# Predictions of a model fitted to DFT (not simulated directly)

[ML-r2SCAN+rVV10 with HSE06 band edges] monoclinic CaGa4O7(110) covered by tetragonal Pb2ZrTiO6(110) [perovskite (100)]: E_v(Pb2ZrTiO6) - E_v(CaGa4O7) = 1.20 eV
[ML-r2SCAN] Y3CN in C2/m, (100) surface: electron work function = 3.53 eV
[ML-r2SCAN with HSE06's shift] a-Si0.51Al0.3B0.19O1.755 (remark: a learned potential made the glass; this method failed a lab check): estimated Tauc optical gap = 6.88 eV
[ML-HSE06 on a learned potential's paths] tetragonal AsMg2NZn in P4/mmm, magnesium vacancy migration, ion charge: 1, path: the easiest: diffusion energy barrier = 0.85 eV
[ML-HSE06] a-S15Sb11Se58Si16 (remark: a learned potential made the glass): estimated E_gap (excl. tail states) = 2.36 eV
[ML-r2SCAN+rVV10] monoclinic In2S3Sn2 in C2/c: estimated band-gap energy = 0.14 eV
[ML-r2SCAN+rVV10] two-layer NbO2I (remark: this method failed a lab check): work of separation = 0.267 J m⁻²
[ML-r2SCAN with hybrid band edges] 4H-SiC–a-Si0.7Al0.3N1.23 interface (remark: a learned potential made the glass; this method failed a lab check): conduction-edge offset (Si0.7Al0.3N1.23 relative to 4H-SiC) = 1.11 eV
[ML-r2SCAN] a-ZrO2 with a crystalline TaV metal gate, interfacial oxygen 2 nm⁻² (remark: a learned potential made the glass): unrelaxed work of separation = 3.91 J m⁻²
[ML-r2SCAN] YNiGa6 in P4/mmm: incompressibility = 93 GPa
[ML-r2SCAN+rVV10] a-La0.77Al0.17Hf0.06O1.53 (remark: a learned potential made the glass): energy of formation = -3.64 eV per atom
[ML-r2SCAN with HSE06's shift] a-Ca18Ge30Se48Te4 (remark: a learned potential made the glass; this method failed a lab check): estimated Tauc optical gap = 1.62 eV
[ML-r2SCAN] triclinic B2In2La2O11Si in P-1, at 300 K: isotopically pure lattice thermal conductivity = 2.89 W/m·K
[ML-r2SCAN] a-Si0.74Al0.17Y0.09OxNy (N/(N+O) = 0.07) (remark: a learned potential made the glass): estimated band gap E_g including band-tail states = 4.17 eV
[ML-HSE06] monoclinic BCa2GaO6 in P2_1/c, (001) surface plane, from the bulk band edges: VBM depth below vacuum = 6.01 eV
[ML-r2SCAN] orthorhombic AlC2Nb2W in Cmcm: modulus of rigidity (G) = 139 GPa
[ML-r2SCAN] cubic AuNi4Zr in F-43m: incompressibility = 204 GPa
[ML-r2SCAN with HSE06's shift] amorphous Y74Zr23Al3 oxide (remark: a learned potential made the glass; this method failed a lab check): estimated Tauc optical gap = 5.30 eV
[ML-r2SCAN+rVV10] a-Lu0.61Ta0.39O1.89 (remark: a learned potential made the glass): dens. = 8.88 g/cm^3
[ML-r2SCAN] rhombohedral Cu4MgPd2Sr in R-3m: unscreened plasma frequency = 5.29 eV
[ML-r2SCAN+rVV10] tetragonal MgF2(100) on a tetragonal Bi2O2Se(101) substrate (remark: this method failed a lab check): work of separation = 0.22 J m⁻²
[ML-r2SCAN] PdPtP in Pnma: unscreened plasma frequency = 4.00 eV
[ML-r2SCAN+U] rhombohedral Bi3O6Si in R3: ΔH_f = -1.69 eV per atom
[ML-r2SCAN with HSE06 band edges] Ge(100) with a Sc3FeC4 overlayer (remark: this method failed a lab check): n-type SBH = 0.35 eV